Rough figures, taken from calculations and perturbed at random

m-hafnium(IV) oxide, C incorporated on the O sublattice adjacent to Lu incorporated on the Hf sublattice / approximate HSE06 / pairing energy (C$_\text{O}$ (q = -2) + Lu$_\text{Hf}$ (q = -1) -> (C$_\text{O}$–Lu$_\text{Hf}$) (q = -3), > 0 is attractive): -0.74 eV
beta-trisilicon tetranitride, Hf incorporated on the Si sublattice adjacent to a N monovacancy / approximate HSE06 / pairing energy (Hf$_\text{Si}$ (q = 0) + V$_\text{N}$ (q = -1) -> (Hf$_\text{Si}$–V$_\text{N}$) (q = -1), > 0 is attractive): 2.45 eV
alpha-quartz silicon(IV) oxide, F incorporated on the O sublattice adjacent to Sn incorporated on the Si sublattice / approximate HSE06 (remark: the host may rearrange around F_O–Sn_Si(-1)) / pairing energy (F$_\text{O}$ (q = -1) + Sn$_\text{Si}$ (q = 0) -> (F$_\text{O}$–Sn$_\text{Si}$) (q = -1), > 0 is attractive): 2.48 eV
4H-SiC (space group P63mc), As on Si's site next to As on Si's site / approximate HSE06 / pairing energy (As$_\text{Si}$ (q = +1) + As$_\text{Si}$ (q = +1) -> (As$_\text{Si}$–As$_\text{Si}$) (q = +2), > 0 is attractive): -0.46 eV
cuprite (red copper oxide), N incorporated on the O sublattice adjacent to a Cu monovacancy / approximate HSE06 (remark: the host may rearrange around v_Cu(0)) / pairing energy (neutral pair from neutral constituents, > 0 is attractive): 0.57 eV
β-Ga2O3 (space group C2/m), Cl on O's site next to N on O's site / approximate HSE06 / pairing energy (neutral pair from neutral constituents, > 0 is attractive): 2.29 eV
zinc-blende gallium monoarsenide (space group F-43m), Zn incorporated on the Ga sublattice adjacent to an As monovacancy / approximate HSE06 (remark: v_As can rearrange into a lower defect) / pairing energy (neutral pair from neutral constituents, > 0 is attractive): 1.73 eV
wurtzite aluminium nitride, Ga incorporated on the Al sublattice adjacent to Mg incorporated on the Al sublattice / approximate HSE06 / pairing energy (neutral pair from neutral constituents, > 0 is attractive): 0.22 eV
diamond cubic elemental silicon, substitutional Ga adjacent to a Si vacancy / approximate HSE06 / pairing energy (Ga$_\text{Si}$ (q = -1) + V$_\text{Si}$ (q = +1) -> (Ga$_\text{Si}$–V$_\text{Si}$) (q = 0), > 0 is attractive): 1.75 eV
alpha-calcium difluoride, F monovacancy adjacent to a F monovacancy / approximate HSE06 / pairing energy (V$_\text{F}$ (q = 0) + V$_\text{F}$ (q = 0) -> (V$_\text{F}$–V$_\text{F}$) (q = 0), > 0 is attractive): 0.59 eV
monoclinic ZrO2 (space group P21/c), Ca on Zr's site next to Ga on Zr's site / approximate HSE06 (remark: the host may rearrange around Ca_Zr–Ga_Zr(-1); the host may rearrange around Ca_Zr(0)) / pairing energy (Ca$_\text{Zr}$ (q = 0) + Ga$_\text{Zr}$ (q = -1) -> (Ca$_\text{Zr}$–Ga$_\text{Zr}$) (q = -1), > 0 is attractive): 0.89 eV
c-diindium trioxide, Al incorporated on the In sublattice adjacent to N incorporated on the O sublattice / approximate HSE06 (remark: the host may rearrange around Al_In–N_O(+4)) / pairing energy (Al$_\text{In}$ (q = 0) + N$_\text{O}$ (q = +4) -> (Al$_\text{In}$–N$_\text{O}$) (q = +4), > 0 is attractive): 1.01 eV
2H-tungsten(IV) selenide, N incorporated on the Se sublattice adjacent to Nb incorporated on the W sublattice / approximate HSE06 / pairing energy (N$_\text{Se}$ (q = 0) + Nb$_\text{W}$ (q = -1) -> (N$_\text{Se}$–Nb$_\text{W}$) (q = -1), > 0 is attractive): 0.09 eV
rutile SnO2 (space group P42/mnm), Nb on Sn's site next to Zn on Sn's site / approximate HSE06 / pairing energy (E$_F$ at the CBM, > 0 is attractive): 1.49 eV
corundum (aluminum(III) oxide), Mg incorporated on the Al sublattice adjacent to an Al monovacancy / approximate HSE06 (remark: Mg_Al–v_Al(-4) may not be converged; Mg_Al–v_Al can rearrange into a lower defect; v_Al can rearrange into a lower defect) / pairing energy (E$_F$ at the CBM, > 0 is attractive): -1.27 eV
B4 zinc monoxide, Al incorporated on the Zn sublattice adjacent to Si incorporated on the Zn sublattice / approximate HSE06 / pairing energy (E$_F$ at midgap, > 0 is attractive): -1.06 eV